Estimated by a model fitted to DFT

Within estimated r2SCAN+rVV10, P63/mmc Ti(10-11) on R-3m NaHoS2(10-14) (remark: this method failed a lab check: work of separation) is found to have a work of separation of 1.8 J/m².
Within estimated r2SCAN+rVV10, P-31c Ti3O(0001) on Fm-3m K2S(111) (remark: this method failed a lab check: work of separation) is found to have a work of separation of 0.5 J/m².
the K(110)/FeB-type TiB(101) interface was studied in estimated r2SCAN+rVV10 (remark: this method has passed no lab check, and failed one on pairs that react), where its work of separation equals 1.1 J/m².
Within estimated r2SCAN+rVV10, Fm-3m Ni(111) on P63/mmc Ti3Al(0001) is found to have a work of separation of 5 J/m².
SrCaSi(001) (Pnma) with an Ag(100) (Fm3̄m) overlayer was studied in estimated r2SCAN+rVV10 (remark: this method failed a lab check: work of separation), where its work of separation equals 1.4 J/m².
Within estimated r2SCAN+rVV10, CuTe(001) (Pmmn) with a Li(100) (Im3̄m) overlayer is found to have a work of separation of 1.7 J/m².
Within estimated r2SCAN+rVV10, NbP(101) (I4₁md) with a Nb₃B₄(001) (Immm) overlayer is found to have a work of separation of 3.9 J/m².
MgO(100) (Fm3̄m) with a LuPd(100) (Pm3̄m) overlayer was studied in estimated r2SCAN+rVV10 (remark: this method failed a lab check: work of separation), where its work of separation equals 0.9 J/m².
Within estimated r2SCAN+rVV10, IrAs₃(100) (Im3̄) with a NbRh₃(100) (Pm3̄m) overlayer (remark: this method failed a lab check: work of separation) is found to have a work of separation of 3.3 J/m².
Y₃Ge₅(010) (Fdd2) with a HfB₂(0001) (P6/mmm) overlayer was studied in estimated r2SCAN+rVV10, where its work of separation equals 3.3 J/m².
Within estimated r2SCAN+rVV10, WC(101̄1) (P6̄m2) with a La(0001) (P6₃/mmc) overlayer is found to have a work of separation of 3.1 J/m².
Within estimated r2SCAN+rVV10, Cu₂CdGeTe₄(110) (I4̄2m) with a CoSi(110) (P2₁3) overlayer (remark: this method failed a lab check: work of separation) is found to have a work of separation of 1.4 J/m².
MoO₃(100) (Pnma) with a PtSn₂(110) (Fm3̄m) overlayer was studied in estimated r2SCAN+rVV10 (remark: this method failed a lab check: work of separation), where its work of separation equals 0.4 J/m².
CuAu(101) on TiO2(100) (rutile structure) was studied in estimated r2SCAN+rVV10 (remark: this method failed a lab check: a work of adhesion's change between two substrates), where its work of separation equals 0.7 J/m².
Within estimated r2SCAN+rVV10, FeAs₂(001) (Pnnm) with a HoTl(111) (Pm3̄m) overlayer (remark: this method failed a lab check: work of separation) is found to have a work of separation of 2.7 J/m².
Pnma TiSi(210) on Pm-3m SmRh(100) was studied in estimated r2SCAN+rVV10, where its work of separation equals 3.8 J/m².